A machine-learned model estimated all of the following values to approximate the stated functional; they are not calculations or measurements. Some random noise has been added.

We consider silicon containing an extra Au atom between lattice sites attached to the vacancy-centred P3V cluster, for which the ML-HSE06 interstitial detachment energy (cost of moving the added interstitial far from the cluster, all species neutral) is about 4.6 eV.
Within the ML-r2SCAN+rVV10 approximation, the relaxed film-substrate work of separation for litharge-type SnO(001) coated with Na(110), with 3.5 atoms/nm² of C at the boundary (remark: this method failed a lab check: a work of adhesion's change between two substrates) takes the value about 0.21 J/m2.
The ML-r2SCAN functional places the work of adhesion (energy per area to part the interface into relaxed surfaces, leaving the impurity where the energy is lower) for the interface between Au(111) and MnP-type NiGe(011) containing B at a coverage of 0.87 ML (remark: not checked against measurements) at about 1.0 J/m².
[ML-HSE06] The pair binding strength (energy by which the neutral pair lies below its separate neutral constituents) for the Ti_Ge substitutional defect next to an interstitial W atom in Ge is 1.7 eV.
